## Ga0.625In0.375As/AlSb heterojunction, (001) orientation, at the in-plane lattice constant of GaAs
ML-HSE06 + SOC results
remark: this method failed a lab check
VBO (In0.375Ga0.625As − AlSb): -0.6 eV

## As(0001)–1L-BiOI interface
ML-r2SCAN+rVV10 results
unrelaxed W_sep: 0.2 J/m^2

## Re(0001) coating on GaN(11−20) (wurtzite type)
ML-r2SCAN+rVV10 with HSE06 band edges results
Φ_Bn: 1.1 eV

## cubic PbS (space group No. 225), interstitial hydrogen (H_i)
an ML model of the study of a defect (r2SCAN+rVV10, against HSE06's band edges) results
remark: further charges may be stable
defect formation energy at mid-gap under the most favorable growth conditions: 1.6 eV

## MgNbO2N (space group P31)
ML-r2SCANh results
static dielectric constant: 22

## W5Si3-type V5Si3, vanadium vacancy migration, path: the easiest
ML-r2SCAN on a learned potential's paths results
diffusion barrier: 0.9 eV

## R-3m TlSbTe2(0001) on Cmc21 Sr2Nb2O7(010)
ML-r2SCAN+rVV10 results
remark: this method failed a lab check
work per unit area to separate the interface into two free surfaces: 0.3 J/m^2

## NbRe2Al (space group Fm-3m), (331) surface
ML-RPBE results
RPBE-calculated adsorption energy E_ads for CO: -2.2 eV

## amorphous Lu90Ti7Mo3 oxide
ML-r2SCAN+rVV10 results
remark: a learned potential made the glass
formation energy relative to the pure elements: -3.7 eV atom⁻¹

## hexagonal In3Ga2Ca5Si (space group No. 187)
ML-r2SCAN meta-GGA results
estimated band gap: 0.0 eV

## Pd(111) coating on ThO2(111) (fluorite type)
ML-r2SCAN+rVV10 with HSE06 band edges results
Φ_Bn: 3.1 eV

## monoclinic GaNaSe2O8 (space group No. 8)
ML-r2SCAN meta-GGA results
ε_inf: 2.9